Q: What does ML-DFT (r2SCAN) give for Y2MgGe2 (P4/mbm)?
A: The Debye temperature (ΘD) is 403 K.

Q: What does ML-r2SCAN with spin–orbit coupling give for Ba2Ca2Sc2Si2Te11 (R-3m)?
A: The k-linear conduction-band spin-splitting coefficient is 0.0000 eV Å.

Task: estimate the ML-r2SCAN with HSE06 band edges result for a Zr vacancy defect in TiZrO4 (Cmmm) (at the chemical potential limit most favorable to the defect) (remark: further charges may be stable).
Answer: formation energy at the VBM for charge state -1 7.42 eV

Q: What does ML-r2SCAN+U give for SnPtWO6 (P-31c)?
A: The first-moment Debye temperature is 708 K.

Q: What does ML-r2SCAN+rVV10 give for RhI3 (P-31m) (T = 300 K)?
A: The median group velocity of heat-carrying phonons is 1.50 km/s.

Q: What does ML-DFT (r2SCAN) give for AgCa2IO6 (P21/c)?
A: The electron effective mass mn* (density of states) is 0.58 m₀.

Q: What does ML-r2SCAN+U give for Ba6Hf6Mn4Cd8O33 (Pm-3m) (T = 300 K)?
A: The phonon frequency below which 90% of the heat is carried is 193 cm-1.

Q: What does ML-r2SCAN+rVV10 give for Fr6I2Br3 (C2/m)?
A: The elastic anisotropy index Aᵁ is 1.83.

Q: What does ML-DFT (r2SCAN) give for Cs2MgZnF6 (R-3)?
A: The r2SCAN band gap without spin-orbit coupling is 6.55 eV.

Task: estimate the ML-DFT (r2SCAN) result for Mg2Rh2P3 (C2/m).
Answer: elastic stiffness C33 204 GPa

Task: estimate the ML-DFT (r2SCAN) result for YAgCr2O8 (I-4).
Answer: vibrational free energy at 200 K 58.5 meV/atom

Task: estimate the ML-r2SCAN+rVV10 result for C11H21AlO6 (P-1).
Answer: energy separation to the next conduction band 0.13 eV

Task: estimate the ML-DFT (r2SCAN) result for AuGe5Sc4 (P4/mmm).
Answer: DOS(EF) 0.484 per eV per atom

Q: What does ML-r2SCAN+rVV10 give for CuNiS (P2/m)?
A: The imaginary part of the dielectric function at 633 nm is 11.9.

Q: What does ML-r2SCAN shifted to the HSE06 gap give for WRhF6 (R-3)?
A: The real part of the complex refractive index at 589 nm is 2.21.

Task: estimate the ML-r2SCAN+rVV10 and r2SCAN result for Ge3AsSi2 (C2/m).
Answer: E_bind of the hole polaron 0.62 meV